Surrogate-model predictions

When Ibam V6Si5(110) on I41/a HfGeO4(103) is calculated with estimated r2SCAN+rVV10 (remark: this method failed a lab check: work of separation), the work of interfacial separation is 2.41 J m-2.

We ran estimated r2SCAN+rVV10 on LaTaO4(100) with a Ba2MgWO6(110) overlayer and found that its work of interfacial separation is 1.17 J m-2.

We ran estimated r2SCAN+rVV10 on LaRh2(111) with a Co2Si(001) overlayer and found that its work of interfacial separation is 3.07 J m-2.

We ran estimated r2SCAN+rVV10 on SrPd2(111) with a MoN(11-20) overlayer and found that its work of interfacial separation is 2.54 J m-2.

When LaGaO3(001) with a CaTiO3(001) overlayer is calculated with estimated r2SCAN+rVV10, the work of interfacial separation is 2.79 J m-2.

When MgSiAs2(101) with a Ru2B3(10-10) overlayer is calculated with estimated r2SCAN+rVV10 (remark: this method failed a lab check: work of separation), the work of interfacial separation is 2.01 J m-2.

When V3Si(100) with a V3B2(100) overlayer is calculated with estimated r2SCAN+rVV10, the work of interfacial separation is 4.87 J m-2.

We ran estimated r2SCAN+rVV10 on Na2PtO2(001) with a Co2FeSi(111) overlayer (remark: this method failed a lab check: work of separation) and found that its work of interfacial separation is 1.18 J m-2.

We ran estimated r2SCAN+rVV10 on Mg(0001) in contact with spinel-structured MgAl2O4(001) (remark: this method failed a lab check: a work of adhesion's change between two substrates) and found that its work of separation (WoS) is 0.35 J m-2.

When Fm-3m NaH(100) on Cc Cu2SiSe3(010) is calculated with estimated r2SCAN+rVV10, the work of interfacial separation is 0.38 J m-2.

When Sr2ZnN2(001) with an AlInP2(100) [zincblende (110)] overlayer is calculated with estimated r2SCAN+rVV10, the work of interfacial separation is 1 J m-2.

We ran estimated r2SCAN+rVV10 on Pm-3m ZrRu(100) on P-3m1 MgI2(0001) (remark: this method failed a lab check: work of separation) and found that its work of interfacial separation is 0.87 J m-2.

When AgAlTe2(101) with a Pt6Si5(001) overlayer is calculated with estimated r2SCAN+rVV10 (remark: this method failed a lab check: work of separation), the work of interfacial separation is 1.32 J m-2.

When MgI2(0001) with a Zr5Al3C(0001) overlayer is calculated with estimated r2SCAN+rVV10 (remark: this method failed a lab check: work of separation), the work of interfacial separation is 0.47 J m-2.

When Tc(10-10) with a TaMoN(001) overlayer is calculated with estimated r2SCAN+rVV10, the work of interfacial separation is 2.97 J m-2.

When P-3m1 Zr5Te6(10-10) on P63/mmc MoTe2(0001) is calculated with estimated r2SCAN+rVV10 (remark: this method failed a lab check: work of separation), the work of interfacial separation is 0.24 J m-2.

When TaGe2(0001) with a Zr3AlN(001) overlayer is calculated with estimated r2SCAN+rVV10, the work of interfacial separation is 3.29 J m-2.

When AlP(110) with a Ti2N(110) overlayer is calculated with estimated r2SCAN+rVV10 (remark: this method failed a lab check: work of separation), the work of interfacial separation is 2.98 J m-2.

We ran estimated r2SCAN+rVV10 on hexagonal Co(10-10) with a TaSi2(10-11) overlayer and found that its work of interfacial separation is 4.37 J m-2.

We ran estimated r2SCAN+rVV10 on P4/mmm MnPt(001) on P4/mmm BaNb4O6(001) and found that its work of interfacial separation is 2.5 J m-2.

We ran estimated r2SCAN+rVV10 on cubic ZnS(110) with an YRh2(111) overlayer (remark: this method failed a lab check: work of separation) and found that its work of interfacial separation is 1.95 J m-2.

When CoPt(100) with a Mo(100) overlayer is calculated with estimated r2SCAN+rVV10, the work of interfacial separation is 4.86 J m-2.

We ran estimated r2SCAN+rVV10 on IrF3(01-12) with a Ca2Al2O5(010) overlayer and found that its work of interfacial separation is 2.56 J m-2.

When Ru(0001) in contact with lithium niobate-structured LiNbO3(11−20) is calculated with estimated r2SCAN+rVV10 (remark: this method failed a lab check: a work of adhesion's change between two substrates), the work of separation (WoS) is 1.52 J m-2.

We ran estimated r2SCAN+rVV10 on ZrSe2(0001) with an ErMg(111) overlayer (remark: this method failed a lab check: work of separation) and found that its work of interfacial separation is 2.17 J m-2.

When ferroelectric orthorhombic ZrO2(110) with a V3Sb(100) overlayer is calculated with estimated r2SCAN+rVV10 (remark: this method failed a lab check: work of separation), the work of interfacial separation is 2.58 J m-2.

When CsGeI3(11-20) with a Mo3B2(100) overlayer is calculated with estimated r2SCAN+rVV10 (remark: this method failed a lab check: work of separation), the work of interfacial separation is 1.82 J m-2.

We ran estimated r2SCAN+rVV10 on V3S(100) with a NbC(100) overlayer and found that its work of interfacial separation is 3.49 J m-2.

We ran estimated r2SCAN+rVV10 on I-4 Cu2ZnSnS4(001) on I4/mmm SrO2(001) and found that its work of interfacial separation is 0.52 J m-2.

When B(10-11) with a CrN(100) overlayer is calculated with estimated r2SCAN+rVV10, the work of interfacial separation is 2.71 J m-2.

When Zn(0001) on ZrO2-ended BaZrO3(001) (cubic perovskite structure) is calculated with estimated r2SCAN+rVV10 (remark: this method failed a lab check: a work of adhesion's change between two substrates), the work of separation (WoS) is 0.74 J m-2.

We ran estimated r2SCAN+rVV10 on Pm-3m ZrRh3(111) on Pm-3m LaSn3(100) and found that its work of interfacial separation is 3.3 J m-2.